Estimated by a model fitted to DFT

P4/mmm SrNb4O6(001) on Pmna PdP2O6(010) / ML-predicted r2SCAN+rVV10 (remark: this method failed a lab check: work of separation) / work of separation 1.79 J/m²
orthorhombic Y3Ge4(001) on a hexagonal Nb5N6(10-10) substrate / ML-predicted r2SCAN+rVV10 / work of separation 2.64 J/m²